Machine-learning estimates, not calculations

| Crystal | Theory | Remark | Work of separation [J/m2] |
|---|---|---|---|
| Mg2Sn(110)/BiSe2(100) interface | ML-r²SCAN+rVV10 | - | 1.07 |
| Pd4Se(001)/rhombohedral Al2O3(11-23) interface | ML-r²SCAN+rVV10 | this method failed a lab check: work of separation | 1.75 |
| Hf2Ge(101)/CdSiAs2(110) interface | ML-r²SCAN+rVV10 | this method failed a lab check: work of separation | 1.79 |
| ZnSe(111)B/La2GeI2(0001) interface | ML-r²SCAN+rVV10 | - | 0.27 |